Surrogate-model predictions

crystal, functional, remark, work of separation W_sep [J/m^2]
NbPd3(001) on Ta2O5(110), estimated r2SCAN+rVV10, this method failed a lab check: work of separation, 1.93
W(110) deposited on TaN-terminated ε-TaN-structured TaN(0001), estimated r2SCAN+rVV10, "this method has passed no lab check, and failed one on pairs that react", 3.96
hexagonal CdS(11-20) on ZrGeO4(001), estimated r2SCAN+rVV10, -, 0.67
Fd-3m Ti2C(110) on Pm-3m ZrRu(110), estimated r2SCAN+rVV10, -, 3.54